Estimated by a model fitted to DFT

We ran ML-predicted HSE on the As<sub>In</sub>-O<sub>i</sub> associate in c-indium oxide and found that its binding energy (positive if they attract) (As_In(0) + O_i(0) → As_In–O_i(0)) is 1.89 eV.
When the O<sub>i</sub>-Si<sub>i</sub> associate in beta-silicon nitride is calculated with ML-estimated HSE, the binding energy (positive if they attract) (between neutral defects) is 5.5 eV.
When As on O's site next to a vacancy of Ga in β-Ga2O3 (space group C2/m) is calculated with ML-estimated HSE, the binding energy (positive if they attract) (between neutral defects) is 5.9 eV.
We ran surrogate HSE on the C<sub>Ga</sub>-Cl<sub>i</sub> associate in CuAu-type In<sub>0.5</sub>Ga<sub>0.5</sub>As (an ordered alloy) and found that its binding energy (positive if they attract) (between neutral defects) is 1.26 eV.
When the Fe<sub>Hf</sub>-La<sub>Hf</sub> associate in HfSiO<sub>4</sub> (hafnium silicate) (space group I4<sub>1</sub>/amd) is calculated with ML-estimated HSE, the binding energy (positive if they attract) (Fe_Hf(+1) + La_Hf(-1) → Fe_Hf–La_Hf(0)) is 0.51 eV.
When the Cl<sub>i</sub>-Cr<sub>i</sub> associate in alpha-germanium is calculated with ML-HSE, the binding energy (positive if they attract) (Fermi level at the conduction band's bottom) is 0.93 eV.
When the V<sub>Ge</sub>-Cr<sub>i</sub> associate in zincblende Si<sub>0.5</sub>Ge<sub>0.5</sub> (an ordered alloy) is calculated with surrogate HSE, the binding energy (positive if they attract) (Fermi level at the valence band's top) is 1.9 eV.
When the Ca<sub>Si</sub>-Na<sub>i</sub> associate in alpha-quartz silica is calculated with estimated HSE, the binding energy (positive if they attract) (between neutral defects) is 6.92 eV.
We ran ML-predicted HSE on a pair made of a Pd substitutional and a vanadium substitutional in c-silicon and found that its binding energy (positive if they attract) (Pd_Si(0) + vanadium_Si(+1) → Pd_Si–vanadium_Si(+1)) is 0.9 eV.
We ran ML-HSE on the Ga<sub>N</sub>-Sn<sub>Al</sub> associate in wurtzite aluminum nitride (space group P6<sub>3</sub>mc) and found that its binding energy (positive if they attract) (between neutral defects) is 2.64 eV.
When the Cd<sub>Hf</sub>-Cr<sub>i</sub> associate in HfO<sub>2</sub> (hafnium oxide) (space group Pca2<sub>1</sub>) is calculated with ML-estimated HSE, the binding energy (positive if they attract) (Cd_Hf(-2) + Cr_i(+1) → Cd_Hf–Cr_i(-1)) is 0.93 eV.
When Ag on Ga's site next to O on As's site in zinc-blende GaAs (space group F-43m) is calculated with ML-estimated HSE, the binding energy (positive if they attract) (Fermi level at the conduction band's bottom) is 0.76 eV.
When the Mo<sub>Ti</sub>-Sc<sub>Ti</sub> associate in anatase (titanium dioxide) is calculated with estimated HSE, the binding energy (positive if they attract) (Mo_Ti(+1) + Sc_Ti(-1) → Mo_Ti–Sc_Ti(0)) is 0.12 eV.
We ran ML-estimated HSE on the Cl<sub>i</sub>-Li<sub>i</sub> associate in wurtzite zinc oxide (space group P6<sub>3</sub>mc) and found that its binding energy (positive if they attract) (Cl_i(+1) + Li_i(+1) → Cl_i–Li_i(+2)) is -0.23 eV.
When the Be<sub>Zr</sub>-Ta<sub>Zr</sub> associate in baddeleyite (zirconia) is calculated with surrogate HSE, the binding energy (positive if they attract) (Be_Zr(+1) + Ta_Zr(+1) → Be_Zr–Ta_Zr(+2)) is 0.08 eV.
We ran ML-predicted HSE on the C<sub>Ga</sub>-Sc<sub>Ga</sub> associate in cubic gallium phosphide and found that its binding energy (positive if they attract) (C_Ga(-1) + Sc_Ga(0) → C_Ga–Sc_Ga(-1)) is 0.4 eV.